README: all listed values are machine-learned estimates of what the stated method would give and should not be cited as calculations or measurements. Some random noise has been added.

For the binding energy E_b (energy cost of separating the pair) for neutral pair from neutral constituents of a defect pair of a lithium substitutional on silicon and a silver substitutional on silicon in zinc-blende Si₀.₅Ge₀.₅ (alloy in an ordered configuration), ML-DFT-HSE06 yields 0.04 eV.
Our ML-DFT-HSE06 estimate of the pair binding energy (neutral pair from neutral constituents, energy cost of separating the pair) for the complex formed by Na in an interstitial position and Ge-site B in zincblende SiGe (an ordered alloy) is 0.6 eV.
We report the ML-DFT-HSE06 total binding energy (energy released on assembling the neutral cluster from isolated neutral defects) for a dopant-vacancy complex of composition Te2Se2V in germanium as about 8.80 eV.
ML-DFT-HSE06 predicts the E$_{bind}$ for neutral defects (isolated defects minus complex) for a defect pair of the Sc interstitial and Ta substituting for Si in zinc-blende SiGe (ordered arrangement of the alloy atoms) to be about 2.0 eV.
